Estimates, from a fitted model

Columns: ML-estimated ΔH_f [eV/atom]; ML-estimated θ_D [kelvin]
Y3Pt4 = -1.17 223
O9 Te3 W1 = -1.43 270
Cs2Ti2Au3Br9 = -1.22 107
La4 Mg1 Mo5 O18 = -2.81 433
Cr2 Ge1 O4 = -2.06 496
Cs2LiLaCl6 = -2.51 187
Ag1 Au2 Br2 Cl8 Cs3 = -1.14 125
orthorhombic Er1 H4 Li1 (space group Pnma, no. 62) = -0.57 475
ScI3 (scandium triiodide) = -1.40 134
Mo3 Pt4 = -0.30 368
BaSi4Ru = -0.44 362
tetragonal Ir1 O4 W1 (space group I41/amd, no. 141) = -1.56 381
Eu5 Si3 = -0.67 216
H2 K2 O5 S1 = -1.77 312
Ta0.95Ti0.05F5 = -3.31 206
CuI2 (cupric iodide) = -0.23 134